Estimates for ideal, clean interfaces

surrogate r2SCAN+rVV10 predicts that Ir (111) on top of C-terminated Ti3AlC (111) (remark: this method has passed no lab check, and failed one on pairs that react) has a work of separation of 5.13 J/m².
surrogate r2SCAN+rVV10 gives Fm-3m LaSe (100) deposited on P63/mmc Ti3SiC2 (10-12) a work of separation of 1.58 J/m².
surrogate r2SCAN+rVV10 predicts that Fm-3m Li2O (111) deposited on F-43m InP (111)A has a work of separation of 0.43 J/m².
surrogate r2SCAN+rVV10 gives P42/mnm TaO2 (110) deposited on R-3 Mo3Te4 (10-11) a work of separation of 1.11 J/m².
surrogate r2SCAN+rVV10 gives P-1 HfZrO4 (001) [baddeleyite (001)] deposited on I4/mmm Na2HgO2 (001) a work of separation of 0.74 J/m².
surrogate r2SCAN+rVV10 gives Pnnm CaCl2 (010) deposited on I4/mmm Ca4Sb2O (001) a work of separation of 0.27 J/m².
surrogate r2SCAN+rVV10 gives R-3m Bi (01-12) deposited on Fm-3m LaS (100) a work of separation of 1.21 J/m².
surrogate r2SCAN+rVV10 predicts that Pb (111) on top of Sn-terminated CaSnO3 (010) (remark: this method failed a lab check: a work of adhesion's change between two substrates) has a work of separation of 0.83 J/m².